Estimates, from a fitted model

compound | ML-estimated volume per atom [Å³/atom]
AgTi6Ge6 is 16.1
Ba2PH is 30
As2Te2.76Se0.24 is 28
NaCrH6C4N2F5 is 11.1
Cs3SrIn3Mo7O27 is 19.0
Dy2Tl3Fe3S12 is 23
SrNiN (Pnma, no. 62) is 17.3
Eu1.8Ti0.2AlO4F is 12.4